Surrogate-model predictions.

According to ML-r2SCAN meta-GGA, FrHTeOF4(101) surface in #4 has an energy of occupied surface states above the valence band maximum of 0.217 eV.
According to ML-r2SCAN meta-GGA, C15H22O(10-2) surface in #4 has an energy of occupied surface states above the valence band maximum of 0.189 eV.